Machine-learning estimates, not calculations

## hexagonal La2O3, single H interstitial adjacent to Li at a site normally held by La
ML-predicted HSE06 results
binding energy (positive if they attract) (Li_La(-2) + H_i(+1) → Li_La–H_i(-1)): 0.99 eV

## corundum (Al2O3), Cu-on-Al substitution as a nearest neighbour of an extra K atom between lattice sites
ML-estimated HSE06 results
binding energy of the -1 complex: 1.48 eV

## α-quartz SiO2 [P3221], nearest-neighbor pair of a Cu interstitial and N in place of one O atom
estimated HSE06 results
binding energy (positive if they attract) (N_O(-1) + Cu_i(+1) → N_O–Cu_i(0)): 2.01 eV

## orthorhombic Si2N2O, Ga_O-Ge_Si pair
estimated HSE06 results
binding energy for Ga_O(-1) + Ge_Si(-2) → Ga_O–Ge_Si(-3): 0.38 eV

## romarchite (SnO), Na_Sn-Te_O pair
surrogate HSE06 results
reaction energy gain for Na_Sn(-1) + Te_O(0) → Na_Sn–Te_O(-1): 0.22 eV

## 2H-MoS2 [P63/mmc], Na on Mo's site next to interstitial F
ML-predicted HSE06 results
neutral binding energy: 1.07 eV

## C [Fd-3m], As on C's site next to vanadium (V, which isn't a vacancy) on C's site
ML-DFT-HSE06 results
complex binding energy ((As_{C}-vanadium_{C}) (q = +2) from As_{C} (q = +1) + vanadium_{C} (q = +1), energy cost of separating the pair): -1.7 eV

## tetragonal SrTiO3, Ba on Ti's site next to C on Sr's site
estimated HSE06 results
binding energy of the neutral pair: 3.38 eV

## zinc-blende AlAs, 1NN complex of a vacancy left by a missing Al atom with the Ti_Al substitutional defect
ML-predicted HSE06 results
binding energy of the 0 complex: 0.67 eV

## m-ZrO2, substitutional Sn on the Zr site immediately neighbouring substitutional Ta on the Zr site
ML-estimated HSE06 results
energy released by the reaction Sn_Zr(-2) + Ta_Zr(+1) → Sn_Zr–Ta_Zr(-1): 0.47 eV

## c-BN, S on N's site next to Sn on B's site
ML-estimated HSE06 results
complex binding energy for total charge +2: -1.63 eV

## crystalline InGaZnO4, with Ga and Zn ordered in rows, substitutional Sn on the In sublattice beside a K atom occupying an In site
estimated HSE06 results
equilibrium binding energy at mid-gap: 0.77 eV

## zinc-blende GaAs [F-43m], As vacancy in the first coordination shell of Y substituting for Ga
ML-HSE06 results
binding energy for E_F pinned at the valence band's top: 0.65 eV

## wurtzite GaN, complex of S substituting for N and an extra, interstitial Cl atom
ML-HSE06 results
complex binding energy, S_N(+1) + Cl_i(-1) → S_N–Cl_i(0): 0.58 eV

## beta-Si3N4, Li_Si substitutional defect in the first coordination shell of the Zr_Si substitutional defect
ML-predicted HSE06 results
binding energy when E_F lies at mid-gap: 0.44 eV

## wurtzite AlN, Fe_Al-Mn_Al pair
estimated HSE06 results
binding energy (positive if they attract) (Fermi level at the conduction band's bottom): -0.37 eV

## monoclinic Ga2O3, Ag_Ga-Ti_Ga complex
ML-HSE06 results
defect-pair binding energy for Ag_Ga(0) + Ti_Ga(+1) → Ag_Ga–Ti_Ga(+1): 0.29 eV

## 4H-SiC [P63mc], complex of a C atom occupying a Si site and a Pt_C substitution
estimated HSE06 results
binding energy evaluated at the conduction band's bottom: 2.02 eV

## wurtzite ZnO [P63mc], Mo_Zn-V_Zn complex
surrogate HSE06 results
equilibrium binding energy at mid-gap: 2.39 eV

## rutile tin(IV) oxide, vanadium at an interstitial site complexed with hydrogen at an interstitial site
surrogate HSE06 hybrid DFT results
pair binding energy (positive if bound) for H_i (q = +1) + vanadium_i (q = +1) → (H_i–vanadium_i) (q = +2): -0.01 eV

## rhombohedral LaAlO3, Hf_Al substitutional defect immediately neighbouring the Ba-on-La substitution
ML-estimated HSE06 results
energy lowering upon pairing, Ba_La(-1) + Hf_Al(+1) → Ba_La–Hf_Al(0): 0.21 eV

## zinc-blende SiGe [F-43m], Hf_Si-O_i complex, an ordered alloy
surrogate HSE06 results
binding energy (Fermi level at the valence band's top): 0.41 eV

## CuAu-type InGaAs2, one P atom in place of a host In atom and one Be atom in place of a host Ga atom side by side, an ordered alloy
ML-predicted HSE06 results
neutral complex dissociation energy: 0.96 eV

## tungstenite (WS2) [P63/mmc], Ca substituting for W next to the O-on-S substitution
ML-predicted HSE06 results
binding energy of the complex formed via Ca_W(0) + O_S(0) → Ca_W–O_S(0): 1.06 eV

## cubic BAs [F-43m], Al on B's site next to a vacancy of B
ML-HSE06 results
equilibrium binding energy at the valence band's top: 0.51 eV

## bromellite (BeO), complex formed by vanadium at an interstitial site and a Zn-on-Be substitution
estimated DFT-HSE06 results
binding energy (positive if they attract) (Zn_Be(0) + vanadium_i(+2) → Zn_Be–vanadium_i(+2)): 0.28 eV

## bixbyite Sc2O3, Fe atom occupying a Sc site next to interstitial H
ML-estimated HSE06 results
binding energy (positive if they attract) (Fe_Sc(+1) + H_i(+1) → Fe_Sc–H_i(+2)): -0.03 eV

## zinc-blende ZnSe, In_Zn-Zr_Zn complex
surrogate HSE06 results
binding energy (positive if they attract) (Fermi level at the valence band's top): -0.61 eV

## diamond cubic Si, single Fe interstitial immediately neighbouring a single P atom replacing Si
ML-estimated HSE06 results
binding energy, neutral complex from neutral partners: 0.01 eV

## polar orthorhombic HfO2, W on Hf's site next to interstitial O
surrogate HSE06 results
fixed-charge binding energy for W_Hf(-3) + O_i(-2) → W_Hf–O_i(-5): -0.22 eV

## HfZrO4 [Pc], Ba on Zr's site next to N on O's site, an ordered alloy
estimated HSE06 results
pair binding energy (Ba_Zr(0) + N_O(+3) → Ba_Zr–N_O(+3)): 2.5 eV

## c-In2O3, substitutional zinc on the indium sublattice beside bromine replacing an oxygen atom
surrogate HSE06 results
binding energy (positive if they attract) (Fermi level at the host's own trapped hole's level): 1.05 eV